Machine-learning estimates, not calculations

- Pm-3m SrMnO3(100) on P-1 HfZrO4(001) [baddeleyite (001)]: ML-r2SCAN+rVV10 work of separation 2.41 J/m²
- P21/m TaS3(10-1) on Pm-3m LaPb3(110): ML-r2SCAN+rVV10 work of separation 0.99 J/m²
- tetragonal Nb5Se4(100) grown on CrB-type TaB(010): ML-r2SCAN+rVV10 work of separation 2.22 J/m²
- Pm-3m ScPd3(110) on I4/m Zr5Te4(110): ML-r2SCAN+rVV10 work of separation 2.21 J/m²
- hexagonal Nb3Te4(10-10) grown on cubic RhSi(100): ML-r2SCAN+rVV10 work of separation 1.62 J/m²
- rhombohedral CaPtF6(01-12) grown on monoclinic Ga2O3(100): ML-r2SCAN+rVV10 work of separation 0.32 J/m²
- cubic PbS(110) grown on cubic Th3P4(110): ML-r2SCAN+rVV10 work of separation 1.28 J/m²
- rock-salt ThP(100) grown on cubic AgBr(100): ML-r2SCAN+rVV10 (remark: this method failed a lab check: work of separation) work of separation 1.5 J/m²
- hexagonal TaB2(0001) grown on AlB2-type ThNi2(0001): ML-r2SCAN+rVV10 work of separation 5.21 J/m²
- orthorhombic NiGe(001) grown on rhombohedral CuRhO2(11-20): ML-r2SCAN+rVV10 (remark: this method failed a lab check: work of separation) work of separation 2.22 J/m²
- hexagonal LaZn5(0001) grown on tetragonal SnO(001): ML-r2SCAN+rVV10 (remark: this method failed a lab check: work of separation) work of separation 0.66 J/m²
- Ba(110) in contact with BaWO4(001): ML-r2SCAN+rVV10 (remark: this method failed a lab check: a work of adhesion's change between two substrates) work of separation 0.64 J/m²
- tetragonal NbTe4(100) grown on 1T'-MoTe2(001): ML-r2SCAN+rVV10 work of separation 0.33 J/m²
- Pm-3m AuZn(100) on Fm-3m HfN(100): ML-r2SCAN+rVV10 work of separation 2.48 J/m²
- C15 YPt2(111) grown on tetragonal BiOCl(001): ML-r2SCAN+rVV10 (remark: this method failed a lab check: work of separation) work of separation 1.13 J/m²
- monoclinic TaSb2(10-1) grown on cubic Ca3SnO(110): ML-r2SCAN+rVV10 (remark: this method failed a lab check: work of separation) work of separation 1.08 J/m²
- orthorhombic HfSi2(010) grown on C49 ZrSi2(001): ML-r2SCAN+rVV10 work of separation 2.94 J/m²
- R-3m YOF(0001) on F-43m CdTe(100): ML-r2SCAN+rVV10 work of separation 0.27 J/m²
- orthorhombic Ru5Si3(100) grown on orthorhombic YCuS2(100): ML-r2SCAN+rVV10 (remark: this method failed a lab check: work of separation) work of separation 1.83 J/m²
- fcc Pt(100) grown on antiperovskite K3OI(100): ML-r2SCAN+rVV10 (remark: this method failed a lab check: work of separation) work of separation 1.63 J/m²
- rock-salt ThP(100) grown on hexagonal Ru(10-10): ML-r2SCAN+rVV10 work of separation 3.97 J/m²
- I4/mmm TiH2(112) on I4/mmm TiAl3(112): ML-r2SCAN+rVV10 work of separation 2.38 J/m²
- orthorhombic YGe(001) grown on hexagonal Pd2Si(11-21): ML-r2SCAN+rVV10 work of separation 2.36 J/m²
- cubic BaO(100) grown on zinc-blende AlSb(100): ML-r2SCAN+rVV10 work of separation 1.08 J/m²